# Predictions of a model fitted to DFT for materials that may not exist (not calculations)

According to ML-r2SCAN+rVV10 with HSE06 band edges, the PtSn(101̄0) [P6₃/mmc]/V₂MoO₈(100) [Cmm2] interface (remark: this method failed a lab check) has an n-type Schottky barrier height of 0.1 eV. At the ML-r2SCAN+rVV10 with HSE06 band edges level, the Ti₅Al₂C₃(0001) [R3̄m]/GdAlO₃(110) [Pnma] interface (remark: this method failed a lab check; 4f levels left out) shows an n-type Schottky barrier height of 2.6 eV.